Surrogate-model predictions

## YRh<sub>2</sub>(111) [Fd-3m] deposited on Li<sub>2</sub>Te(111) [Fm-3m]
ML-r2SCAN+rVV10 results
remark: this method failed a lab check: work of separation
W<sub>sep</sub>: 1.47 J/m2

## Ta<sub>5</sub>Ge<sub>3</sub>(110) [I4/mcm] deposited on CoF<sub>2</sub>(101) [P4<sub>2</sub>/mnm]
ML-r2SCAN+rVV10 results
remark: this method failed a lab check: work of separation
W<sub>sep</sub>: 2.11 J/m2

## C2/m Ta2Te3(20-1) on Pm-3m TiRu(100)
ML-r2SCAN+rVV10 results
W<sub>sep</sub>: 1.85 J/m2

## PdCoO<sub>2</sub>(01-12) [R-3m] deposited on K<sub>2</sub>Se<sub>3</sub>(110) [Cmc2<sub>1</sub>]
ML-r2SCAN+rVV10 results
remark: this method failed a lab check: work of separation
W<sub>sep</sub>: 0.83 J/m2

## AgGaS<sub>2</sub>(110) [I-42d] deposited on KErS<sub>2</sub>(0001) [R-3m]
ML-r2SCAN+rVV10 results
W<sub>sep</sub>: 0.31 J/m2

## RuAl(110) in contact with LiNbO<sub>3</sub>(11−20) (lithium niobate structure)
ML-r2SCAN+rVV10 results
remark: this method failed a lab check: a work of adhesion's change between two substrates
W<sub>sep</sub>: 1.54 J/m2

## NiSb(0001) [P6<sub>3</sub>/mmc] deposited on MoC(10-10) [P-6m2]
ML-r2SCAN+rVV10 results
W<sub>sep</sub>: 3.91 J/m2

## Pm-3m TiRe(110) on P42/mnm MnO2(110)
ML-r2SCAN+rVV10 results
remark: this method failed a lab check: work of separation
W<sub>sep</sub>: 3.85 J/m2

## Pa-3 PdAs2(100) on P63/mmc Hf(0001)
ML-r2SCAN+rVV10 results
W<sub>sep</sub>: 3.62 J/m2

## Co(0001) in contact with SrMoO<sub>3</sub>(110) (cubic perovskite structure)
ML-r2SCAN+rVV10 results
remark: this method has passed no lab check, and failed one on pairs that react
W<sub>sep</sub>: 2.04 J/m2

## Pnma Ir2Si(010) on P-6m2 MoP(10-11)
ML-r2SCAN+rVV10 results
W<sub>sep</sub>: 4.12 J/m2

## CuAu(101) in contact with ZrO<sub>2</sub>(101) (tetragonal zirconia structure)
ML-r2SCAN+rVV10 results
remark: this method failed a lab check: a work of adhesion's change between two substrates
W<sub>sep</sub>: 0.82 J/m2

## Nb(100) [Im-3m] deposited on Mo<sub>3</sub>Ge(100) [Pm-3n]
ML-r2SCAN+rVV10 results
W<sub>sep</sub>: 4.61 J/m2

## Fm-3m PtSn2(111) on P63/mmc Tc(10-10)
ML-r2SCAN+rVV10 results
W<sub>sep</sub>: 2.53 J/m2

## CoSn<sub>2</sub>(110) [I4/mcm] deposited on GaS(0001) [P6<sub>3</sub>/mmc]
ML-r2SCAN+rVV10 results
remark: this method failed a lab check: work of separation
W<sub>sep</sub>: 0.28 J/m2

## W(110) in contact with HfO<sub>2</sub>(111) (baddeleyite structure)
ML-r2SCAN+rVV10 results
remark: this method failed a lab check: a work of adhesion's change between two substrates
W<sub>sep</sub>: 1.96 J/m2

## NbAs<sub>2</sub>(20-1) [C2/m] deposited on HoN(100) [Fm-3m]
ML-r2SCAN+rVV10 results
remark: this method failed a lab check: work of separation
W<sub>sep</sub>: 1.13 J/m2

## IrO<sub>2</sub>(101) [P4<sub>2</sub>/mnm] deposited on RbCaF<sub>3</sub>(100) [Pm-3m]
ML-r2SCAN+rVV10 results
remark: this method failed a lab check: work of separation
W<sub>sep</sub>: 1.2 J/m2

## TiGa3(001) on a Cu2ZnGeS4(001) substrate
ML-r2SCAN+rVV10 results
remark: this method failed a lab check: work of separation
W<sub>sep</sub>: 1.94 J/m2

## P-3m1 SiTe2(0001) on R-3m CuAlO2(11-20)
ML-r2SCAN+rVV10 results
remark: this method failed a lab check: work of separation
W<sub>sep</sub>: 0.49 J/m2

## HfW<sub>2</sub>(110) [Fd-3m] deposited on Hf<sub>3</sub>AlN(010) [Cmcm]
ML-r2SCAN+rVV10 results
W<sub>sep</sub>: 4.46 J/m2

## Cd(0001) in contact with YB<sub>6</sub>(111) (calcium hexaboride structure)
ML-r2SCAN+rVV10 results
remark: this method has passed no lab check, and failed one on pairs that react
W<sub>sep</sub>: 0.9 J/m2

## In(110) [I4/mmm] deposited on TaP(001) [I4<sub>1</sub>md]
ML-r2SCAN+rVV10 results
W<sub>sep</sub>: 3.29 J/m2

## Ni(100) [Fm-3m] deposited on InGaO<sub>3</sub>(10-12) [P6<sub>3</sub>/mmc]
ML-r2SCAN+rVV10 results
remark: this method failed a lab check: work of separation
W<sub>sep</sub>: 2.41 J/m2

## PbSe(111) [Fm-3m] deposited on ZnTiO<sub>3</sub>(0001) [R-3]
ML-r2SCAN+rVV10 results
W<sub>sep</sub>: 0.61 J/m2

## InS(101) [Pnnm] deposited on RbHoO<sub>2</sub>(0001) [R-3m]
ML-r2SCAN+rVV10 results
W<sub>sep</sub>: 0.41 J/m2

## K<sub>2</sub>SO<sub>4</sub>(100) [Pnma] deposited on GaN(11-20) [P6<sub>3</sub>mc]
ML-r2SCAN+rVV10 results
W<sub>sep</sub>: 0.59 J/m2

## Fe(110) [Im-3m] deposited on HfO<sub>2</sub>(110) [Pca2<sub>1</sub>]
ML-r2SCAN+rVV10 results
remark: this method failed a lab check: work of separation
W<sub>sep</sub>: 2.03 J/m2

## NiSb<sub>2</sub>(010) [Pnnm] deposited on KAlF<sub>4</sub>(102) [P4/mbm]
ML-r2SCAN+rVV10 results
remark: this method failed a lab check: work of separation
W<sub>sep</sub>: 0.21 J/m2

## NdZn(111) [Pm-3m] deposited on InSb(110) [F-43m]
ML-r2SCAN+rVV10 results
remark: this method failed a lab check: work of separation
W<sub>sep</sub>: 1.83 J/m2

## PtGe<sub>2</sub>(110) [Pnnm] deposited on NbN(10-10) [P-6m2]
ML-r2SCAN+rVV10 results
W<sub>sep</sub>: 1.22 J/m2

## FeRh(110) [Pm-3m] deposited on RbI(110) [Fm-3m]
ML-r2SCAN+rVV10 results
remark: this method failed a lab check: work of separation
W<sub>sep</sub>: 0.52 J/m2